Surrogate-model predictions for materials that may not exist (not simulated directly)

ML-r2SCAN with HSE06 band edges run on film of CuZn on ZnSe(110) (remark: this method failed a lab check) finished: n-type Schottky barrier height = 1.0 eV